Machine-learning estimates, not calculations

crystal & functional & remark & work of separation [J/m²] \\
\hline
trigonal TiSe$_2$(0001) on top of cubic HfW$_2$(111) & ML-estimated r2SCAN+rVV10 & - & 2.56 \\
tetragonal PaAs$_2$(001) on top of tetragonal VNi$_3$(001) & ML-estimated r2SCAN+rVV10 & - & 2.96 \\
rhombohedral RbTbS$_2$(10$\bar{1}$4) on top of trigonal CaI$_2$(0001) & ML-estimated r2SCAN+rVV10 & - & 0.21 \\
hexagonal TiB$_2$(10$\bar{1}$2) on top of half-Heusler YNiSb(100) & ML-estimated r2SCAN+rVV10 & this method failed a lab check: work of separation & 3.07 \\
hexagonal AlB$_2$(10$\bar{1}$1) on top of monoclinic NbAs$_2$(20$\bar{1}$) & ML-estimated r2SCAN+rVV10 & - & 1.97 \\
tetragonal HgCdTe$_2$(100) [zincblende (110)] on top of tetragonal Si$_3$Ge(112) [diamond structure (110)] & ML-estimated r2SCAN+rVV10 & - & 1.33 \\
cubic Ge(111) on top of cubic Rb$_2$SnCl$_6$(110) & ML-estimated r2SCAN+rVV10 & - & 0.52 \\
rock-salt TbTe(100) on top of B2 PrMg(100) & ML-estimated r2SCAN+rVV10 & - & 1.28 \\
tetragonal MnO$_2$(101) on top of α-BiNbO$_4$(110) & ML-estimated r2SCAN+rVV10 & - & 1.65 \\
Ibam SiS2(010) on R-3m Ca2PI(10-14) & ML-estimated r2SCAN+rVV10 & - & 0.23 \\
Pnma SrNbO3(010) on Pnma Cr3C2(100) & ML-estimated r2SCAN+rVV10 & - & 3.18 \\
trigonal Ni$_2$In$_3$(01$\bar{1}$1) on top of cubic LaZn(111) & ML-estimated r2SCAN+rVV10 & - & 2.25 \\
rhombohedral RbLaO$_2$(0001) on top of hexagonal TlInS$_2$(0001) & ML-estimated r2SCAN+rVV10 & - & 0.87 \\
cubic ScAl$_3$(110) on top of hcp Os(10$\bar{1}$1) & ML-estimated r2SCAN+rVV10 & - & 4.39 \\
B2 HoRh(110) on top of rock-salt KI(100) & ML-estimated r2SCAN+rVV10 & this method failed a lab check: work of separation & 0.54 \\
hexagonal LaZn$_5$(10$\bar{1}$0) on top of Heusler Co$_2$MnGe(111) & ML-estimated r2SCAN+rVV10 & - & 3.73 \\
cubic Co$_2$MnSi(111) on top of cubic SrHg(110) & ML-estimated r2SCAN+rVV10 & - & 2.36 \\
F-43m ZnS(110) on I4/mmm Ba2ZrS4(001) & ML-estimated r2SCAN+rVV10 & - & 0.44 \\
hexagonal Hf$_3$Al$_3$C$_5$(0001) on top of orthorhombic TiGe$_2$(010) & ML-estimated r2SCAN+rVV10 & - & 2.34 \\
orthorhombic TiGe$_2$(111) on top of hexagonal Sc$_5$Si$_3$(10$\bar{1}$0) & ML-estimated r2SCAN+rVV10 & - & 2.57 \\
tetragonal Hf$_3$Te$_2$(001) on top of triclinic HfZrO$_4$(001) [baddeleyite (001)] & ML-estimated r2SCAN+rVV10 & this method failed a lab check: work of separation & 0.62 \\
hexagonal ZrB$_2$(11$\bar{2}$0) on top of rhombohedral PrAlO$_3$(01$\bar{1}$2) & ML-estimated r2SCAN+rVV10 & this method failed a lab check: work of separation & 2.13 \\
P4/mmm FePd(001) on Pmn21 WTe2(001) & ML-estimated r2SCAN+rVV10 & - & 1.54 \\
R-3 CrGeTe3(0001) on P63/mmc InSe(0001) & ML-estimated r2SCAN+rVV10 & - & 0.27 \\